ML-r2SCAN+rVV10 with HSE06 band edges predicts that a film of cubic TiW(111) [bcc (111)] on cubic Li₃Sb(110), coincidence cell 2 (remark: this method failed a lab check) has an electron barrier of 0.42 eV.

ML-r2SCAN+rVV10 with HSE06 band edges gives Cmcm Y3Ge4(001) on Pmc21 AlInN2(100) [wurtzite (11-20)] (remark: this method failed a lab check) an electron barrier of 0.58 eV.

ML-r2SCAN+rVV10 with HSE06 band edges gives a film of cubic TiN(100) on orthorhombic GeS(100), coincidence cell 2 (remark: this method failed a lab check) an electron barrier of 0.17 eV.

ML-r2SCAN+rVV10 with HSE06 band edges gives P63/mmc Ti(0001) on R-3m MgB9N(0001) (remark: this method failed a lab check) an electron barrier of 0.79 eV.

ML-r2SCAN+rVV10 with HSE06 band edges gives I4/mcm Mo5Si3(110) on P42/mnm GeO2(100) (remark: this method failed a lab check) an electron barrier of 0.07 eV.

ML-r2SCAN+rVV10 with HSE06 band edges predicts that a film of cubic Cr(111) on cubic CaS(100), coincidence cell 2 (remark: this method failed a lab check) has an electron barrier of 0.45 eV.

ML-r2SCAN+rVV10 with HSE06 band edges predicts that a film of tetragonal TiH₂(112) on cubic Th₃P₄(100) (remark: this method failed a lab check) has an electron barrier of -0.27 eV.

ML-r2SCAN+rVV10 with HSE06 band edges predicts that a film of cubic Cu(100) on orthorhombic SiB₃(100) (remark: this method failed a lab check) has an electron barrier of 1.02 eV.

ML-r2SCAN+rVV10 with HSE06 band edges predicts that R-3 Pd20Te7(01-12) on P-4m2 InGaSb2(001) [zincblende (100)] (remark: this method failed a lab check) has an electron barrier of 0.13 eV.

ML-r2SCAN+rVV10 with HSE06 band edges predicts that a film of cubic Au(110) on rhombohedral InGaZnO₄(112̄0) (remark: this method failed a lab check) has an electron barrier of 0.68 eV.

ML-r2SCAN+rVV10 with HSE06 band edges gives Fd-3m LuRh2(110) on Fm-3m CdF2(110) (remark: this method failed a lab check) an electron barrier of 0.10 eV.

ML-r2SCAN+rVV10 with HSE06 band edges predicts that a film of hexagonal Ti₂GaC(0001) on orthorhombic Sb₂S₃(100) (remark: this method failed a lab check) has an electron barrier of 0.85 eV.